At the ML-r²SCAN+rVV10 level, Si5Ge5Sb6 (P63/mcm) shows a Young's modulus of 67 GPa.
At the ML-PBEsol level, Tl2BaMo2O8 (R-3m) shows a predicted least direct gap of 3.6 eV.
According to ML-r2SCAN, ordered SrGa0.5In0.5 (P21/m) has a width of hyperbolic range of 0.00 eV.
At the ML-r2SCAN level, Sr21La6InPt8 (I4/mmm) shows an absorption of a small sphere in water (700 to 1350 nm) of 7.4 μm²/μm³.